Neural-network predictions.

According to ML-r²SCAN, Y2Ni3CuC4 (space group P-4m2) has a small-sphere absorption in water over the 400–700 nm range of 21 μm²/μm³.

At the ML-r²SCAN level, SrAg4In4 (space group I4/m) shows a small-sphere absorption in water over the 400–700 nm range of 13 μm²/μm³.